At the ML-r²SCAN+rVV10 level, a film of Tl(0001) on CaWO4(001) (scheelite type) (remark: this method failed a lab check) shows an interfacial cleavage energy of 0.33 J/m².